Estimates, from a fitted model

Each compound, then its ML-estimated band gap [eV]
Cl25Cs9Fe6 is 2.38
AsNaS10V2 is 1.44
La8Sc2Se15 is 1.20
Rb2Mg3Sn2Hg3S11 is 2.63
Sb0.02Si0.98 is 1.02
AuSb2Se4Br is 1.33
Ge2MgO5 is 5.11
Ge2S7Sm2 is 2.53
Zn0.99In0.01Se is 2.68
Ca2Gd2HfSiSe9 is 1.85
O24H56BiCl9N4 is 4.56
NiBiO2.85S0.15 is 2.40
RbScSe2 is 2.40
BI2O3RbSr2 (#155) is 5.38
IIrO2Sb is 1.48
As2CoO10Ti2 is 2.44